## RbZnAlF6 (P312)
ML-r2SCAN meta-GGA results
m_h*: 21.2 m_e

## triclinic Ca2Mn6Bi16O33 (P1), neutral missing O atom (v_O), O-rich conditions
ML-r2SCAN+U results
E_f: 2.00 eV

## BaGa4O7 (Pmn21), Mg on Ga's site
ML-r2SCAN with HSE06 band edges results
remark: further charges may be stable
trap level E_t − E_v (0/-1): 1.27 eV

## orthorhombic CaSc2O4 (Pnma), antisite Ca on the Sc sublattice (Ca_Sc)
ML-r2SCAN with HSE06 band edges results
remark: further charges may be stable
trap level E_t − E_v (0/-1): 0.84 eV

## Ta3VSiB4 (Pmmn)
ML-r2SCAN meta-GGA results
E_form: -0.80 eV per atom

## amorphous HfO2–BaTa interface
ML-r2SCAN meta-GGA results
remark: a learned potential made the glass
W_sep (unrelaxed): 2.33 J m⁻²

## rhombohedral Li6Nb3AlC4N16O8 (R3m)
ML-r2SCAN+rVV10 results
shear elastic modulus: 34.5 GPa

## amorphous ZrO2–crystalline AlTa interface
ML-r2SCAN meta-GGA results
remark: a learned potential made the glass
W_sep (unrelaxed): 3.08 J m⁻²

## TiPdCu2 (Pmmn), (001) surface
ML-r2SCAN meta-GGA results
work function Φ: 4.59 eV

## amorphous hafnium lutetium aluminum oxynitride (Lu/(Hf+Lu+Al) = 0.16, Al/(Hf+Lu+Al) = 0.13, N/(N+O) = 0.5)
ML-r2SCAN+rVV10 results
remark: a learned potential made the glass
formation energy E_f: -2.65 eV per atom

## tetragonal Nb3Mo2Rh (P4/mmm)
ML-r2SCAN meta-GGA results
bulk elastic modulus: 224 GPa

## Co3Pd2 (I4/mmm), (107) surface
ML-r2SCAN meta-GGA results
surface energy per unit area: 1.89 J m⁻²

## In0.5Al0.3125Ga0.1875As/In0.375Ga0.625As0.875Sb0.125 on a (110) GaAs substrate
ML-HSE06+SOC results
remark: this method failed a lab check
valence band offset E_v(In0.5Al0.3125Ga0.1875As) − E_v(In0.375Ga0.625As0.875Sb0.125): -0.37 eV

## tetragonal YbPt2Si2 (I4/mmm)
ML-r2SCAN meta-GGA results
E_form: -1.04 eV per atom

## Fm-3m Al(111) on P63/mmc GaS(0001)
ML-r2SCAN+rVV10 results
remark: this method failed a lab check
work of interfacial separation: 0.29 J m⁻²

## triclinic C10H14F6N4Sn (P-1)
ML-HSE06 hybrid DFT results
estimated bandgap energy: 4.86 eV

## orthorhombic Zr2FeSb2 (Pmc21)
ML-r2SCAN meta-GGA results
shear elastic modulus: 50 GPa

## Tl (0001) on YTaO4 (010)
ML-r2SCAN+rVV10 results
remark: this method failed a lab check
work of separation (WoS): 0.38 J m⁻²

## a-Ta0.6B0.4O2.1
ML-r2SCAN+rVV10 results
remark: a learned potential made the glass
formation energy E_f: -2.83 eV per atom

## AlBO3 (R-3c)
ML-r2SCAN, quasi-harmonic to first order results
average linear CTE at 300 K (r2SCAN): 5.3 ×10⁻⁶ K⁻¹

## InGaAs (In content 87.5%)/HgZnS (Hg content 12.5%) on a (001) GaAs substrate
ML-HSE06+SOC results
remark: this method failed a lab check
valence band offset E_v(In0.875Ga0.125As) − E_v(Hg0.125Zn0.875S): 1.45 eV

## cubic Pd3SO6 (Ia-3)
ML-r2SCAN meta-GGA results
estimated bandgap energy: 0.00 eV

## tetragonal NdYSb (I4/mmm), (103)-oriented surface
ML-r2SCAN+rVV10 results
work function Φ: 3.29 eV

## Cu (Fm-3m), dilute Ca solute
ML-r2SCAN meta-GGA results
enthalpy of dissolution of the solute from its elemental form: 1.51 eV

## Bi (0001)/single-layer GaS
ML-r2SCAN+rVV10 results
W_ad (unrelaxed): 0.21 J m⁻²

## tetragonal In2TeSe4 (I4/m), single In ↔ Te site swap, charge: 0
ML-r2SCAN+rVV10 results
formation energy of a pair of neighbouring anti-site defects: 2.03 eV

## monoclinic AuTePO4 (C2/m)
ML-r2SCAN meta-GGA results
E_form: -1.33 eV per atom

## RuAl(110) on Sr-ended SrSnO3(010) (orthorhombic perovskite structure)
ML-r2SCAN+rVV10 with HSE06 band edges results
E_c − E_F at the interface: 0.20 eV

## a-Al0.61Sr0.39O1.31
ML-r2SCAN meta-GGA results
remark: a learned potential made the glass
static dielectric constant: 10.1

## tetragonal Bi2MnSe4 (I4/m)
ML-HSE06 hybrid DFT results
average electron effective mass: 0.33 m_e

## a-Zr0.95Al0.05O1.98
ML-r2SCAN+rVV10 results
remark: a learned potential made the glass
elastic modulus: 141 GPa

## orthorhombic CoB3PN5 (C2221)
ML-r2SCAN meta-GGA results
r2SCAN high-frequency relative permittivity: 6.63